Q: What does ML-r2SCAN with HSE06 band edges give for a germanium vacancy (V_Ge) in Ga2Si6AgGe2P5 in I-42m (in the growth that favours it most) (remark: further charges may be stable)?
A: The formation energy with Fermi level in mid gap is 2.06 eV.

Task: estimate the ML-r2SCAN result for a neutral tellurium vacancy (V_Te) in SmScTe3 in Pnma (Te-rich).
Answer: defect formation energy 2.84 eV

Task: estimate the ML-r2SCAN result for Ba2Al8In4TePd18 in P3.
Answer: energy of formation -0.75 eV/atom

Task: estimate the ML-r2SCAN result for a-Si0.68Al0.26K0.06O1.78 (remark: a learned potential made the glass).
Answer: static dielectric constant 4.78

Q: What does ML-r2SCAN give for Hg in Ag at 600 K?
A: The free energy of segregation to grain boundaries is -0.13 eV.

Q: What does an ML model of a dielectric-dependent hybrid + SOC give for the junction between β-In0.25Ga1.75O3 and β-Al0.75In0.5Ga0.75O3 on a (010) β-AlIn0.25Ga0.75O3 substrate (remark: this method failed a lab check)?
A: The electron barrier from the first layer into the second is 0.19 eV.

Q: What does ML-PBEsol give for La6SrBi3F8 in P4/mmm?
A: The shear modulus is 31.3 GPa.

Task: estimate the ML-r2SCAN result for Au7As2Ta2N6 in C2.
Answer: energy of formation -0.19 eV/atom

Task: estimate the ML-r2SCAN+rVV10 result for K2InGaSn4 in Cc.
Answer: shear modulus 26.3 GPa

Task: estimate the ML-r2SCAN with hybrid band edges result for amorphous La0.9Er0.1O1.29N0.14 on GaN (remark: a learned potential made the glass; this method failed a lab check; 4f levels left out).
Answer: electron barrier 1.19 eV

Q: What does ML-r2SCAN give for the (10-10) surface of CsRb2PrNb2O8 in P-3m1 (remark: 4f levels left out)?
A: The ionization energy is 5.39 eV.

Q: What does ML-r2SCAN+rVV10 give for C6H10LuN3O11P2 in C2/c?
A: The hole mass is 12.6 m_e.

Q: What does ML-r2SCAN with HSE06 band edges give for VIr3 on 6H-SiC(000-1) (remark: this method failed a lab check)?
A: The electron barrier is 1.06 eV.

Task: estimate the ML-r2SCAN result for KNb3O8 in P21/c.
Answer: mean lattice thermal conductivity with one isotope of each element at 300 K by the Boltzmann equation in r2SCAN 1.95 W/(m K)

Q: What does ML-r2SCAN give for Fr2LiF4 in Cmce?
A: The mean electron mass is 9.3 m_e.

Q: What does ML-r2SCAN give for the (0 0 1) facet of PdSi23O48 in C2 (from the bulk band edges)?
A: The ionization energy is 8.02 eV.

Q: What does ML-r2SCAN+rVV10 with HSE06 band edges give for R-3m Sb2Te3 (0001) grown on P4mm BaTiO3 (100)?
A: The valence offset (film less substrate) is 2.17 eV.

Task: estimate the ML-r2SCAN with HSE06 band edges result for a Sc5Sn3 contact on Ge (100) (remark: this method failed a lab check).
Answer: electron barrier 0.32 eV

Task: estimate the ML-r2SCAN+D3 result for amorphous As14Se9Te77 (remark: a learned potential made the glass).
Answer: formation energy 0.11 eV/atom

Q: What does ML-r2SCAN+rVV10 with HSE06 band edges give for Os (0001)/Y2SiO5 (−111) (X2 oxyorthosilicate type)?
A: The electron barrier is 3.27 eV.

Task: estimate the ML-r2SCAN result for the (1 0 0) facet of In4SnSe4 in Pa-3.
Answer: ionization energy 5.51 eV

Q: What does ML-r2SCAN with HSE06 band edges give for an YH2 contact on 4H-SiC (0001) (remark: this method failed a lab check)?
A: The electron barrier is 0.93 eV.

Q: What does ML-r2SCAN give for LaCuSeS in P21/c?
A: The electronic permittivity by r2SCAN is 9.3.

Task: estimate the ML-r2SCAN+rVV10 result for a-Mg0.85Si0.15O1.15 (remark: a learned potential made the glass).
Answer: density 2.93 g/cm³

Task: estimate the ML-r2SCAN result for Sc3Ti3N5 in C2/c.
Answer: phonon-limited resistivity at 300 K 36.4 μΩ cm

Task: estimate the ML-r2SCAN+rVV10 result for the (1 1 -1) facet of K2WC2O7 in P21/c.
Answer: surface energy 0.40 J/m2

Task: estimate the ML-r2SCAN result for a dilute Mg solute in Mo in P63/mmc.
Answer: heat of solution from its element 1.01 eV

Q: What does ML-HSE06 give for a hydrogen interstitial defect (H_i) in ZnGeMo2N4 in P21/c (remark: further charges may be stable)?
A: The transition level above valence band (+1/0) is 0.80 eV.

Q: What does ML-r2SCAN give for the (1 0 0) facet of Mg2Ti5C3 in C2/m?
A: The surface energy is 1.40 J/m2.

Q: What does ML-r2SCAN+rVV10 give for Cd (0001)/BeAl2O4 (101) (olivine type) (remark: this method failed a lab check)?
A: The work of separation is 0.67 J/m².

Task: estimate the ML-r2SCAN result for amorphous niobium silicon oxynitride (Si/(Nb+Si) = 0.16, N/(N+O) = 0.48) (remark: a learned potential made the glass).
Answer: static dielectric constant 26.6

Task: estimate the ML-HSE06 result for amorphous S93Y7 oxynitride with 14% N (remark: a learned potential made the glass).
Answer: predicted gap with tail states 4.61 eV